Estimated by a model fitted to DFT

tetragonal LaOF(100) with an orthorhombic BaZnOS(010) overlayer by ML-estimated r²SCAN+rVV10 => work of separation 0.53 J/m²
hexagonal WSe2(0001) with a hexagonal Y5Ge3(10-10) overlayer by ML-estimated r²SCAN+rVV10 (remark: this method failed a lab check: work of separation) => work of separation 1.16 J/m²
tetragonal WB(001) with a tetragonal TaNi2(110) overlayer by ML-estimated r²SCAN+rVV10 => work of separation 5.33 J/m²
cubic NiMnSb(110) with an orthorhombic NiB(111) overlayer by ML-estimated r²SCAN+rVV10 => work of separation 2.61 J/m²
orthorhombic Cu2GeTe3(010) with a tetragonal Pa(101) overlayer by ML-estimated r²SCAN+rVV10 => work of separation 2.45 J/m²
cubic FeNi3(100) with a rhombohedral SrSn2As2(0001) overlayer by ML-estimated r²SCAN+rVV10 => work of separation 1.83 J/m²
orthorhombic Sb2S3(101) with a cubic Ar(110) overlayer by ML-estimated r²SCAN+rVV10 => work of separation 0.15 J/m²
P63/mmc Hf3Al3C5(0001) on I4/mcm Nb5Si3(101) by ML-estimated r²SCAN+rVV10 => work of separation 3.04 J/m²
Fddd InOF(101) on P4/nmm PrOI(001) by ML-estimated r²SCAN+rVV10 => work of separation 0.36 J/m²
Pnma PtSi(100) on P-6m2 ZrTe(10-10) by ML-estimated r²SCAN+rVV10 => work of separation 0.78 J/m²
tetragonal AcOCl(001) with a monoclinic ZrSe3(001) overlayer by ML-estimated r²SCAN+rVV10 => work of separation 0.34 J/m²
Sn(100)/Ni2Si(101) interface by ML-estimated r²SCAN+rVV10 (remark: this method has passed no lab check, and failed one on pairs that react) => work of separation 2.04 J/m²
V(110)/Sr-terminated SrZrO3(010) interface by ML-estimated r²SCAN+rVV10 (remark: this method failed a lab check: a work of adhesion's change between two substrates) => work of separation 1.47 J/m²
Pm-3m TiRu(111) on Cmcm VB(001) by ML-estimated r²SCAN+rVV10 => work of separation 5.06 J/m²
cubic Cu(100) with a cubic Co2MnSn(111) overlayer by ML-estimated r²SCAN+rVV10 => work of separation 3.35 J/m²
cubic SrTiO3(110) with an orthorhombic GdGaO3(001) overlayer by ML-estimated r²SCAN+rVV10 => work of separation 3.13 J/m²
F-43m YPtSb(110) on P63/mmc WSe2(0001) by ML-estimated r²SCAN+rVV10 => work of separation 0.55 J/m²
Pm-3m HoTl(110) on I4/mmm Gd2BiO2(001) by ML-estimated r²SCAN+rVV10 => work of separation 2.2 J/m²
rhombohedral LaAlO3(10-14) with a rhombohedral CaCN2(01-12) overlayer by ML-estimated r²SCAN+rVV10 => work of separation 1.07 J/m²
hexagonal Co(10-10) with a cubic ZrIr3(111) overlayer by ML-estimated r²SCAN+rVV10 => work of separation 4.5 J/m²
orthorhombic BaTiO3(100) with a tetragonal NbIr(110) overlayer by ML-estimated r²SCAN+rVV10 (remark: this method failed a lab check: work of separation) => work of separation 3.27 J/m²
cubic NdZn(100) with an orthorhombic SrNbO3(010) overlayer by ML-estimated r²SCAN+rVV10 => work of separation 2.49 J/m²
hexagonal AlB2(0001) with a rhombohedral PdCoO2(0001) overlayer by ML-estimated r²SCAN+rVV10 => work of separation 5.91 J/m²
cubic Li(100) with a cubic Nb(110) overlayer by ML-estimated r²SCAN+rVV10 => work of separation 1.68 J/m²